Surrogate-model predictions

At the ML-estimated r2SCAN+rVV10 level, PdSi (101) covered by TaC (100) shows a work of interfacial separation of 1.96 J/m2.
At the ML-estimated r2SCAN+rVV10 level, BaTiF6 (01-12) covered by La2SiO5 (10-1) shows a work of interfacial separation of 0.81 J/m2.
According to ML-estimated r2SCAN+rVV10, the Sc (0001)/LiAlO2 (100) interface (remark: this method failed a lab check: a work of adhesion's change between two substrates) has a work of separation (WoS) of 1.04 J/m2.
According to ML-estimated r2SCAN+rVV10, Nb3Sn (100) covered by HoMg (100) has a work of interfacial separation of 3.04 J/m2.
At the ML-estimated r2SCAN+rVV10 level, InS (100) covered by Sn (110) (remark: this method failed a lab check: work of separation) shows a work of interfacial separation of 0.5 J/m2.
At the ML-estimated r2SCAN+rVV10 level, YN (100) covered by Nb4N5 (001) (remark: this method failed a lab check: work of separation) shows a work of interfacial separation of 1.99 J/m2.
According to ML-estimated r2SCAN+rVV10, SrSb2O6 (11-20) covered by PbI2 (0001) has a work of interfacial separation of 0.34 J/m2.
According to ML-estimated r2SCAN+rVV10, SrSn (111) covered by ZrRh3 (110) has a work of interfacial separation of 2.9 J/m2.
According to ML-estimated r2SCAN+rVV10, NiSb (10-10) covered by CoPt (001) has a work of interfacial separation of 2.56 J/m2.
According to ML-estimated r2SCAN+rVV10, TlInS2 (0001) covered by BaMg2P2 (0001) has a work of interfacial separation of 0.31 J/m2.
According to ML-estimated r2SCAN+rVV10, Fe (111) covered by LiTl (110) has a work of interfacial separation of 2.27 J/m2.
At the ML-estimated r2SCAN+rVV10 level, the Ir (111)/corundum-type Ga2O3 (0001) interface (remark: this method failed a lab check: a work of adhesion's change between two substrates) shows a work of separation (WoS) of 1.21 J/m2.
According to ML-estimated r2SCAN+rVV10, I4/mmm Sr2TiO4(001) on Fm-3m MnSe(100) has a work of interfacial separation of 1.25 J/m2.
According to ML-estimated r2SCAN+rVV10, RbHoSe2 (10-14) covered by TmIn3 (110) (remark: this method failed a lab check: work of separation) has a work of interfacial separation of 0.93 J/m2.
At the ML-estimated r2SCAN+rVV10 level, CaWO4 (101) covered by HfB2 (0001) (remark: this method failed a lab check: work of separation) shows a work of interfacial separation of 1.65 J/m2.
At the ML-estimated r2SCAN+rVV10 level, HfPdSn (110) covered by PrScO3 (100) shows a work of interfacial separation of 1.87 J/m2.